Formula; Symmetry; Theory; Elastic constant (C44) [GPa]
triclinic In4Ga4Bi3Sb4N; P-1; ML-r2SCAN+rVV10; 18.2
monoclinic cobalt palladium tantalum sulfide Co2PdTa4S12; C2/m; ML-r2SCAN+rVV10; 23.6